Surrogate-model predictions

monoclinic HfO2 [P21/c], interstitial Cu next to interstitial O by ML-estimated hybrid DFT (HSE06) → binding energy Eb for Cuᵢ[+2] + Oᵢ[+1] → (Cuᵢ–Oᵢ)[+3] (positive = bound) -0.01 eV